Estimates from a network trained on simulations for real and hypothetical materials (not first-principles results):

SnTi₇O₁₆ [P1, triclinic] | ML-HSE06 | estimated bandgap energy: 3.89 eV